At the ML-r2SCAN with HSE06's shift level, melt-quenched amorphous Si0.71Ga0.19Ta0.1O1.955 (remark: a learned potential made the glass; this method failed a lab check) shows a predicted Tauc-plot optical bandgap of 5.50 eV.

At the ML-DFT (r2SCAN) level, amorphous Y47Si40Ti13 oxynitride with 15% N (remark: a learned potential made the glass) shows a predicted gap with tail states of 2.82 eV.

According to ML-r2SCANh, AgAlTe2 (space group I-42d) (remark: without LO-TO splitting) has a top zone-centre optical mode of 318 cm-1.

At the ML-r2SCAN+rVV10 level, α-In2Se3 monolayer (octahedral In down) in contact with Ir(111) shows an energy per unit area to separate the interface into unrelaxed slabs of 1.65 J m⁻².

According to ML-r2SCAN with HSE06 band edges, Sn on Nb's site in LiNbO3 (space group R-3) (in the growth that favours it most) (remark: further charges may be stable) has a formation energy (EF = Eg/2) of 0.35 eV.

At the ML-DFT (r2SCAN) level, the crystalline W3AlC4–a-Al2O3 interface (remark: a learned potential made the glass; this method failed a lab check) shows a Φm,eff of 4.05 eV.

At the ML-DFT (r2SCAN) level, Mg2CaZnO4 (space group I-42m) shows an isotopically pure average lattice thermal conductivity at 300 K (r2SCAN, BTE) of 20.5 W/m-K.

At the ML-HSE06+SOC level, the interface of Al0.375In0.625As with In0.5Al0.5As0.75P0.25, pseudomorphic on InP(001) (remark: this method failed a lab check) shows a conduction band step from In0.625Al0.375As to In0.5Al0.5As0.75P0.25 of 0.28 eV.

At the ML-r2SCAN+rVV10 level, Pd3Cu3Sb4 (space group P-31m) shows a predicted energy gap of 0.00 eV.

At the ML-r2SCAN+rVV10 level, NH4ZnCl3 (space group Pnma) shows a predicted energy gap of 4.92 eV.

At the ML-DFT (r2SCAN) level, Co2Sc2O3Se2 (space group Immm) shows a hole effective mass mh* of 1.12 m₀.

At the ML-DFT (r2SCAN) level, Co7Bi (space group Fm-3m) shows a ħω_p of 4.30 eV.

According to an ML model of an optimally tuned hybrid, ScKW2O8 (space group P2/c) has a predicted energy gap of 5.81 eV.

At the ML-r2SCAN+rVV10 level, GeTiTe6 (space group Fdd2) shows a ħω_p of 1.80 eV.

According to ML-DFT (r2SCAN), the (110) surface of LaOC (space group Cmce) (from the bulk band edges) has an IP of 5.03 eV.

According to ML-RPBE, the (113) surface of PdIrO4 (space group P2/m) has a carbon adsorption energy calculated with the RPBE functional of 2.78 eV.

At the ML-DFT (r2SCAN) level, the (010) surface of Ti2CoSi (space group Ama2) shows an E_vac − EF of 3.79 eV.

At the ML-DFT (r2SCAN) level, Mg8Be8Sn8Ge8AsN31 (space group P1) shows a predicted energy gap of 1.95 eV.

According to ML-RPBE, the (110) surface of Na2Pt3Bi (space group I-4m2) has a RPBE adsorption energy of CH3 of 0.78 eV.

At the ML-DFT (r2SCAN) level, Yb2Pd2Cd (space group P4/mbm) shows a formation enthalpy of -0.75 eV per atom.

At the ML-DFT (r2SCAN) level, a dilute Pd solute in W (space group Im-3m) shows an enthalpy of dissolution of the solute from its elemental form of 1.48 eV.

At the ML-DFT (r2SCAN) level, sulfur in iridium at 550 K shows a segregation free energy at grain boundaries (ΔF_seg) of -1.88 eV.

According to ML-r2SCAN+rVV10 with HSE06 band edges, the Ag(001)–LiNbO3(11−20) interface has an n-type barrier height of 0.69 eV.

According to ML-DFT (r2SCAN), melt-quenched amorphous Al0.6Si0.19Ba0.18B0.03O1.505 (remark: a learned potential made the glass) has a static relative permittivity of 8.3.

At the ML-DFT (r2SCAN) level, LaPb3 on GaN(000-1) shows a specific interface energy γi of 0.89 J m⁻².

At the ML model of a dielectric-dependent hybrid+SOC level, AgTa0.75Nb0.25O3/NaSbO3 on PrScO3(001) (remark: this method failed a lab check) shows a conduction band step from AgTa0.75Nb0.25O3 to NaSbO3 of -1.20 eV.

At the ML-r2SCAN+rVV10 with HSE06 band edges level, Bi2Se3 monolayer in contact with Bi(01-12) (remark: this method failed a lab check) shows an n-type barrier height of -0.75 eV.

According to an ML model of the study of adsorption in HSE06 (starting from r2SCAN's structures), the (051) surface of Sr2AgCoN2 (space group Pmmm) has an energy of hydrogen adsorption with the Heyd–Scuseria–Ernzerhof (HSE06) functional of -0.74 eV.

At the ML-r2SCAN+rVV10 level, MgAu(110) deposited on CdSnP2(110) (remark: this method failed a lab check) shows a work per unit area to separate the interface into two free surfaces of 1.40 J m⁻².

At the ML-DFT (r2SCAN) level, the (110) surface of Zn4Si3GeAs8 (space group Fmm2) shows a surface energy σ of 0.76 J m⁻².

According to ML-hybrid DFT (HSE06), the (0001) surface of CsK2ErV2O8 (space group P-3m1) (from the bulk band edges) (remark: 4f levels left out) has an IP of 6.95 eV.

At the ML-DFT (r2SCAN) level, NaPO3 (space group P-1) (remark: without LO-TO splitting) shows a top zone-centre optical mode of 1289 cm-1.